Approximate values: calculated results with some random noise added.

The barrier height for holes going from GdAlO3 to CdS that approximate r2SCAN+rVV10 with HSE06 band edges assigns to cubic CdS (110) covered by orthorhombic GdAlO3 (100) (remark: 4f levels left out) is about -1.77 eV.
Using approximate DFT-HSE06, we find that the ΔEm for 3D migration for titanium diffusing interstitially in germania (P3_121, trigonal, α-quartz, 2+ charge state) (remark: At the highest saddle the closed shell isn't the lowest electronic state) is 2.3 eV.
System: As in place of Ge or Si at the interface of Si on Si0.75Ge0.25(001) (1.66×10¹⁴ per cm²) (remark: the alloy is an ordered stand-in); functional: approximate DFT-HSE06; energy of transfer from bulk Si0.75Ge0.25 to bulk silicon: -0.1 eV.
Within the approximate r2SCAN+rVV10 with HSE06 band edges approximation, the barrier height for holes going from PtS2 to WSi2N4 for the 2D heterostructure WSi2N4/PtS2 (remark: this method failed a lab check: barrier for holes) takes the value about -1.30 eV.
Result for a strontium–niobium defect pair (Sr_{Zr}–Nb_{Zr}) in monoclinic zirconium dioxide, approximate DFT-r2SCAN level, (2-/-) double acceptor level above the valence band: 3.76 eV.
The complex binding energy for neutral pair from neutral constituents (energy cost of separating the pair) obtained with approximate DFT-HSE06 for a tin–aluminum defect pair (Sn_{In}–Al_{Ga}) in IGZO (P2/m, monoclinic, an ordered alloy) is about 0.51 eV.
With the approximate HSE06 with spin–orbit coupling functional, the barrier height for electrons going from In0.625Ga0.375As0.3125Sb0.6875 to In0.125Al0.875As0.125Sb0.875 for In0.625Ga0.375As0.3125Sb0.6875/In0.125Al0.875As0.125Sb0.875 on InAs(001) works out to about 0.9 eV.
When Tl substituting for Ge or Si at the Ge/Si(110) heterointerface (0.8×10¹⁴ per cm²) is treated with approximate DFT-r2SCAN, the interfacial segregation energy (Si bulk reference) is -0.24 eV.
Checked the approximate r2SCAN+rVV10 unrelaxed work of separation W_sep for the ZrS3 monolayer/Ag (110) interface and got about 0.77 J m-2.
With approximate r2SCAN+rVV10 with HSE06 band edges, the barrier height for electrons going from WSe2 to PbFI for the 2D heterostructure PbFI/WSe2 is about -0.82 eV.
Property: energy at the top of the highest solute-atom jump; system: vacancy-assisted diffusion of substitutional magnesium on zinc sites in zinc telluride (F-43m, cubic, zinc-blende, 2- charge state); approximate DFT-r2SCAN value: about 0.95 eV.
Result for a zirconium–germanium defect pair (Zr_{Y}–Ge_{Y}) in cubic yttria, approximate DFT-HSE06 level, complex binding energy for neutral pair from neutral constituents (energy cost of separating the pair): about 2.87 eV.
For platinum diffusing interstitially in aluminum oxide (R-3c, rhombohedral, corundum, neutral charge state) (remark: r2SCAN's barrier changed by +0.32 eV from the smaller supercell to the larger, so it may not be converged in the cell's size), the ΔEm for 3D migration at the approximate DFT-r2SCAN level of theory is about 0.9 eV.
